Estimates for ideal, clean interfaces

| compound | theory | remark | work of separation [J/m²] |
|---|---|---|---|
| cubic GaN(110) covered by cubic LaPt2(110) | ML-estimated r²SCAN+rVV10 | this method failed a lab check: work of separation | 2.22 |
| cubic MgPd(111) covered by orthorhombic ZrGe2(010) | ML-estimated r²SCAN+rVV10 | - | 2.79 |